compound & functional & remark & average bond length [Å] \\
\hline
Ge$_{14}$In$_{22}$Se$_{64}$ glass & ML-r2SCAN+rVV10 & a learned potential made the glass & 2.569 \\
In$_{0.48}$Al$_{0.22}$Zr$_{0.17}$Mg$_{0.13}$O$_x$N$_y$ glass (N/(N+O) = 0.47) & ML-r2SCAN+rVV10 & a learned potential made the glass & 2.132 \\
Zn$_{0.52}$Ge$_{0.32}$In$_{0.16}$O$_{1.4}$ glass & ML-r2SCAN+rVV10 & a learned potential made the glass & 1.961 \\
B$_{0.62}$Sr$_{0.27}$Si$_{0.11}$O$_x$N$_y$ glass (N/(N+O) = 0.12) & ML-r2SCAN+rVV10 & a learned potential made the glass & 1.973 \\
Ge$_{46}$Se$_{36}$Te$_{18}$ glass & ML-r2SCAN+rVV10 & a learned potential made the glass & 2.555 \\
Si$_{46}$W$_{54}$ glass & ML-r²SCAN & a learned potential made the glass & 2.750 \\
Y$_{0.71}$Hf$_{0.29}$O$_x$N$_y$ glass (N/(N+O) = 0.05) & ML-r2SCAN+rVV10 & a learned potential made the glass & 2.242 \\
La$_{0.72}$Bi$_{0.28}$O$_{1.5}$ glass & ML-r2SCAN+rVV10 & a learned potential made the glass & 2.406 \\
amorphous Na17In24Te59 & ML-r2SCAN+rVV10 & a learned potential made the glass & 2.812 \\
Zr$_{0.97}$Ga$_{0.03}$O$_{1.985}$ glass & ML-r2SCAN+rVV10 & a learned potential made the glass & 2.128 \\
S$_{16}$Ta$_{17}$Te$_{67}$ glass & ML-r2SCAN+rVV10 & a learned potential made the glass & 2.671 \\
amorphous Mo62N32Pt6 & ML-r²SCAN & a learned potential made the glass & 2.635 \\